# Neural-network predictions for possibly hypothetical materials

According to ML-r²SCAN, a LaCu₃Se₃(0001) slab (space group P-31m) (from the bulk band edges) has an ionisation energy of 5.0 eV. At the ML-HSE level, a Ca₂SiS₃(10-1) slab (space group P-1) (from the bulk band edges) shows an ionisation energy of 4.5 eV. At the ML-HSE level, a MgAs₄P₂(11-2) slab (space group Pm) (from the bulk band edges) shows an ionisation energy of 5.2 eV. According to ML-r2SCAN+rVV10, the (001) surface of ZnBi2OS3 (space group P2/m) (from the bulk band edges) has an ionisation energy of 5.5 eV.